Estimated by a model fitted to DFT

crystal; theory; remark; ideal work of separation [J/m2]
Ir(001) on TiSi2(111) (C54 structure); estimated r2SCAN+rVV10; this method has passed no lab check, and failed one on pairs that react; 5.1
film of TaN (10-11) (P-6m2) on tetragonal MoO2 (100); estimated r2SCAN+rVV10; -; 3.4
film of hexagonal Zr5Si3 (0001) on rhombohedral TlErS2 (0001); estimated r2SCAN+rVV10; this method failed a lab check: work of separation; 1.6
Im-3m Li(110) on P-31m Ta2N(11-2-1); estimated r2SCAN+rVV10; -; 2.4
film of tetragonal MoO2 (001) on cubic NaF (100); estimated r2SCAN+rVV10; this method failed a lab check: work of separation; 0.8
film of rhombohedral Zr3O (0001) on tetragonal Mo5Ge3 (101); estimated r2SCAN+rVV10; -; 4.2
HfO2 (−111) (baddeleyite type)–Li (110) interface; estimated r2SCAN+rVV10; this method failed a lab check: a work of adhesion's change between two substrates; 1.3
film of hexagonal Pt2Ge (10-10) on δ-Ni2Si (100); estimated r2SCAN+rVV10; -; 4